| Compound | Symmetry | Theory | Lightness in the CIE L*a*b* color space |
|---|---|---|---|
| Cr2Co6Pd2Au2C3 | R-3m | ML-r2SCAN meta-GGA | 79.9 |